Surrogate-model predictions

## ZrTe3(001)/Ba2ZnO3(001)
ML-estimated r²SCAN+rVV10 results
remark: this method failed a lab check: work of separation
W_sep: 0.46 J m-2

## MgB7(001)/Ba3Nb2O8(0001)
ML-estimated r²SCAN+rVV10 results
W_sep: 1.09 J m-2

## P63/mmc Ho(0001) on Fd-3m HfMo2(111)
ML-estimated r²SCAN+rVV10 results
W_sep: 3.81 J m-2

## SrO(100)/K2PdCl4(001)
ML-estimated r²SCAN+rVV10 results
W_sep: 0.46 J m-2

## LaSb(100)/Ba3P14(010)
ML-estimated r²SCAN+rVV10 results
remark: this method failed a lab check: work of separation
W_sep: 0.56 J m-2

## MoB(001)/MgO(100)
ML-estimated r²SCAN+rVV10 results
remark: this method failed a lab check: work of separation
W_sep: 0.66 J m-2

## AgInSe2(101)/cubic GaN(110)
ML-estimated r²SCAN+rVV10 results
W_sep: 0.85 J m-2

## hexagonal CdS(10-10)/Ge(100)
ML-estimated r²SCAN+rVV10 results
W_sep: 0.99 J m-2

## NiSb(0001)/PtSe2(0001)
ML-estimated r²SCAN+rVV10 results
W_sep: 2.09 J m-2

## Sc-terminated ScB2(0001) (aluminium diboride structure)–TiAl(101) interface
ML-estimated r²SCAN+rVV10 results
remark: this method has passed no lab check, and failed one on pairs that react
W_sep: 3.08 J m-2

## AuZn(111)/SrPd2(100)
ML-estimated r²SCAN+rVV10 results
W_sep: 2.59 J m-2

## I4/mmm NbGa3(001) on Cmc21 Ca3Ti2O7(100)
ML-estimated r²SCAN+rVV10 results
remark: this method failed a lab check: work of separation
W_sep: 1.65 J m-2